Output of a DFT surrogate for materials that may not exist (not calculations):

ML-r2SCAN predicts that the titanium ruthenium oxide Ti3RuO8 (space group Immm, #71) has a shear modulus of 111 GPa.
ML-PBEsol gives the Y-Pd-Sn compound Y5Pd2Sn (space group I4/mcm, #140) a shear modulus of 20.6 GPa.
ML-r²SCAN+rVV10 gives F18Rh3Sb2 (space group P21/c, #14) a shear modulus of 19.9 GPa.
ML-r2SCAN predicts that ordered Hf4In1.5Ga1.5 (space group P6/mmm, #191) has a shear modulus of 72 GPa.
ML-r2SCAN gives the Pu-Ti-Zn compound PuTiZn (space group I-42m, #121) a shear modulus of 33.4 GPa.
ML-r²SCAN+rVV10 gives the copper lead germanide Cu7Pb4Ge (space group Cmcm, #63) a shear modulus of 28.2 GPa.
ML-r²SCAN+rVV10 predicts that the gadolinium sodium oxide Gd3Na2O (space group P4132, #213) has a shear modulus of 16.4 GPa.
ML-r2SCAN predicts that GePSbSr (space group Cc, #9) has a shear modulus of 18.4 GPa.
ML-r²SCAN+rVV10 predicts that Zn4CdSi3Ag2Te2S6 (space group C2/m) has a shear modulus of 22.3 GPa.
ML-r2SCAN gives As2H8Mg7O16 (space group P21/c, #14) a shear modulus of 48.5 GPa.
ML-r²SCAN+U gives the titanium hafnium oxide TiHf2O6 (space group Ibca, #73) a shear modulus of 89 GPa.
ML-r2SCAN gives the cesium silver vanadium sulfide Cs2AgVS4 (space group Fddd, #70) a shear modulus of 6.8 GPa.
ML-r²SCAN+rVV10 gives BaAl2As2 (space group P63/mmc) a shear modulus of 38.9 GPa.
ML-r2SCAN predicts that Ge51Ir9Pu4Th8 (space group Cmmm, #65) has a shear modulus of 63 GPa.
ML-r2SCAN predicts that the lanthanum aluminum nitride La2AlN3 (space group C2/m, #12) has a shear modulus of 53 GPa.
ML-PBEsol gives the scandium hafnium nitride Sc6HfN6 (space group R-3, #148) a shear modulus of 142 GPa.